Estimated by a model fitted to DFT

| Compound | Functional | Remark | Work of separation [J/m²] |
|---|---|---|---|
| Co2MnSi(111) (Fm-3m) deposited on Ag(111) (Fm-3m) | ML-r2SCAN+rVV10 | - | 2.66 |
| Ca(001) on BaF2(111) (fluorite structure) | ML-r2SCAN+rVV10 | this method failed a lab check: a work of adhesion's change between two substrates | 0.67 |